ML-DFT-r2SCAN predicts that the (100) surface of Ag4(CrO4)Se (space group P213) has an ionization energy of 6.03 eV.
ML-r²SCAN+rVV10 gives the (01-15) surface plane of strontium metaborate (SrB2O4) (space group R-3, #148) an ionization energy of 5.86 eV.
ML-r²SCAN+rVV10 gives the (110) surface plane of LiAlSnSe4 (space group I-4, #82) an ionization energy of 6.07 eV.
ML-DFT-r2SCAN gives the (001) surface plane of Y2TiO5 (space group Pnma, #62) an ionization energy of 5.97 eV.
ML-DFT-r2SCAN gives the (0001) surface of Y6UO12 (space group R-3) an ionization energy of 6.06 eV.
ML-DFT-r2SCAN gives the (001) surface of Hg2InGa2AlS8 (space group C2) an ionization energy of 6.27 eV.
ML-DFT-r2SCAN predicts that the (01-12) surface plane of LaCu18Sc17O36 (space group P-3m1, #164) has an ionization energy of 4.47 eV.
ML-r²SCAN+rVV10 predicts that the (101) surface plane of Cs14Mg7Cu14SiAs42I2 (space group P21/m, #11) has an ionization energy of 3.42 eV.
ML-DFT-r2SCAN predicts that the (112) surface plane of SrSm2MnSe5 (space group I4/mcm, #140) (remark: 4f levels left out) has an ionization energy of 5.31 eV.
ML-DFT-r2SCAN predicts that the (110) surface of CdGeAs2 (space group I-42d) has an ionization energy of 5.20 eV.
ML-DFT-r2SCAN gives the (130) surface plane of PbBiAlTiO6 (space group P4/m, #83) an ionization energy of 5.74 eV.
ML-DFT-r2SCAN predicts that the (0001) surface plane of Fe6MoO12 (space group R-3, #148) has an ionization energy of 6.80 eV.
ML-r²SCAN+D4 gives the (210) surface plane of ordered GeSe0.25S0.75 (space group C2, #5) an ionization energy of 5.20 eV.
ML-r²SCAN+rVV10 gives the (101) surface plane of GeCO3 (space group Pnma, #62) an ionization energy of 6.42 eV.
ML-r²SCAN+rVV10 gives the (11-21) surface plane of Y2H2Br3Cl (space group P-6m2, #187) an ionization energy of 6.57 eV.
ML-r²SCAN+rVV10 predicts that the (001) surface of BeSc2GeS6 (space group P21/c) has an ionization energy of 6.65 eV.